# Machine-learning estimates for materials that may not exist (not first-principles results)

ML-r²SCAN gives tetragonal FeInNi2 (space group P4/mmm, #123) a predicted band gap of 0.0 eV.
ML-r²SCAN+rVV10 gives monoclinic K2CdSi2S6 (space group C2/m, #12) an effective hole mass of 1.5 m0.